ZnAlPS [Pmn21]
functional: ML-HSE06
predicted band gap: 3.0 eV

Ga2Si2O7 [C2/c]
functional: ML-HSE06
predicted band gap: 6.0 eV